A fitted model's guesses for known or invented materials:

ML-r2SCAN+rVV10 gives amorphous In<sub>38</sub>As<sub>17</sub>Se<sub>45</sub> (at.%) (remark: a learned potential made the glass) a Young's modulus of 35.9 GPa.

ML-r2SCAN+rVV10 predicts that bilayer PdTeCl (remark: this method failed a lab check) has a work of separation of 0.391 J/m².

ML-r²SCAN predicts that triclinic Bi2 Cu1 F12 (space group P-1) has a bulk modulus of 24.0 GPa.

ML-r2SCAN+rVV10 predicts that amorphous (SnO<sub>2</sub>)<sub>0.41</sub>(In<sub>2</sub>O<sub>3</sub>)<sub>0.167</sub>(ZnO)<sub>0.308</sub>(Ga<sub>2</sub>O<sub>3</sub>)<sub>0.115</sub> (remark: a learned potential made the glass) has a density of 6.30 g/cm³.

ML-r2SCAN+rVV10 with HSE06 band edges predicts that zircon-type TaBO<sub>4</sub>(110) contacted by cubic SrHg(100) (remark: this method failed a lab check) has an electron barrier of 0.66 eV.

ML-r²SCAN gives TiZn3 on Si(001), with segregated Hf an interface energy of 0.47 J/m².

ML-r2SCAN with HSE06's shift predicts that amorphous Al47Y30Si23 oxide (remark: a learned potential made the glass; this method failed a lab check) has a predicted Tauc gap of 6.11 eV.

ML-r2SCAN+U+rVV10 predicts that Sr2CuBr6 (space group P21/c) has a predicted band gap of 0.99 eV.

ML-r2SCAN+rVV10 predicts that Na<sub>2</sub>MgSe<sub>2</sub>O<sub>6</sub>(H<sub>2</sub>O)<sub>2</sub> (2L) (remark: this method failed a lab check) has a work of separation of 0.363 J/m².

ML-HSE06+SOC predicts that an Al<sub>0.875</sub>In<sub>0.125</sub>P/GaP<sub>0.25</sub>As<sub>0.75</sub> heterostructure, strained to GaP (001) (remark: this method failed a lab check) has an electron barrier from the first layer into the second of 0.54 eV.

ML-r2SCAN with hybrid band edges predicts that NbScO<sub>4</sub> on an InGaAs<sub>2</sub> substrate (remark: a learned potential made the glass; this method failed a lab check) has an electron barrier of 1.91 eV.

ML-r2SCAN+rVV10 gives the interface between Bi(0001) and orthorhombic perovskite-structured NaTaO<sub>3</sub>(001) (remark: this method failed a lab check) a work of separation of 0.30 J/m².

ML-r2SCAN with HSE06 band edges predicts that a substitutional nitrogen impurity at the oxygen site in orthorhombic Ge1 O30 Sr8 Te7 (space group Imma) (in the growth regime where the defect forms most readily) (remark: further charges may be stable) has a formation energy with Fermi level in mid gap of 4.28 eV.

ML-r2SCAN+rVV10 predicts that amorphous In<sub>36</sub>Te<sub>64</sub> (at.%) (remark: a learned potential made the glass) has a density of 5.71 g/cm³.

ML-HSE06 predicts that tetragonal ordered ZnTe<sub>0.5</sub>S<sub>0.5</sub> (space group I-42d) has an electronic permittivity of 6.41.

ML-HSE06 gives a substitutional silicon impurity at the phosphorus site in tetragonal cadmium diphosphide (space group P4<sub>3</sub>2<sub>1</sub>2) (remark: further charges may be stable) a transition level above valence band (+1/0) of 0.23 eV.

ML-HSE06 gives orthorhombic lithium magnesium germanate (space group Pmn2<sub>1</sub>) a predicted band gap of 5.90 eV.

ML-r2SCAN+rVV10 gives the interface between Ir(001) and C-terminated tungsten carbide-structured MoC(0001) (remark: this method failed a lab check) a work of separation of 6.35 J/m².

ML-r2SCAN+rVV10 gives an Ag(100) contact to WSSe monolayer (S side down) a unrelaxed work of separation of 0.70 J/m².

ML-r2SCAN+U gives the neutral oxygen vacancy in rhombohedral O9 Ta2 V4 (space group R-3c) (O-rich limit) a formation energy of 6.15 eV.

ML-r²SCAN predicts that MgTiZn2 (space group P4/mmm) has a bulk modulus of 85 GPa.

ML-r2SCAN+rVV10 predicts that a cubic AlAs(110)/monoclinic HfZrO<sub>4</sub>(102) [ferroelectric hafnia (210)] stack (remark: this method failed a lab check) has a work of separation of 1.25 J/m².

ML-r2SCAN+rVV10 predicts that amorphous Ge<sub>53</sub>As<sub>33</sub>Se<sub>14</sub> (at.%) (remark: a learned potential made the glass) has a density of 5.03 g/cm³.

ML-r²SCAN gives the orthorhombic thallium sesquioxide(310) surface (space group Ima2) a surface energy of 0.67 J/m².

ML-r²SCAN predicts that triclinic As2 Bi3 Mn6 O24 Sb1 (space group P-1) has a predicted band gap of 0.81 eV.

ML-r2SCAN+rVV10 predicts that a cubic PdCu<sub>3</sub>(110)/hexagonal MoTe<sub>2</sub>(0001) stack (remark: this method failed a lab check) has a work of separation of 1.27 J/m².

ML-r2SCAN+rVV10 predicts that a Pb(100) contact to α-In<sub>2</sub>Se<sub>3</sub> monolayer (tetrahedral In down) has a unrelaxed work of separation of 0.28 J/m².

ML-r²SCAN predicts that monoclinic C1 Lu2 N6 Si4 (space group P2<sub>1</sub>/c) has a predicted band gap of 3.56 eV.

ML-HSE06 gives Ag2AuSc3 (space group C2/m) a predicted band gap of 0.00 eV.

ML-r²SCAN predicts that CoRu6In (space group P4/mmm) has a predicted band gap of 0.00 eV.

ML-r2SCANh predicts that monoclinic Ca1 Na2 Pa1 S4 (space group P2/m) has a static dielectric constant of 11.6.

ML-r2SCAN+rVV10 gives amorphous (BaO)<sub>0.758</sub>(La<sub>2</sub>O<sub>3</sub>)<sub>0.099</sub>(HfO<sub>2</sub>)<sub>0.143</sub> (remark: a learned potential made the glass) a density of 5.96 g/cm³.